Surrogate-model predictions for materials that may not exist (not first-principles results).

Calculations on Fm-3m PtSn2(110) on Fm-3m PbSe(100) with ML-r2SCAN+rVV10 with HSE06 band edges (remark: this method failed a lab check) yield an electron barrier of -0.1 eV.

With ML-r2SCAN+rVV10 with HSE06 band edges, we obtain for the P6_3/mmc Tm(0001)/R-3m BaTiF6(01-12) interface (remark: this method failed a lab check; 4f levels left out) an electron barrier of 0.5 eV.

With ML-r2SCAN+rVV10 with HSE06 band edges, we obtain for the P4/nmm InBi(001)/P-42_1m AgYTe2(101) interface (remark: this method failed a lab check) an electron barrier of 0.7 eV.

Calculations on the Pm-3n Nb3Au(110)/P3_221 SiO2(01-11) interface, fit 2 with ML-r2SCAN+rVV10 with HSE06 band edges (remark: this method failed a lab check) yield an electron barrier of 2.8 eV.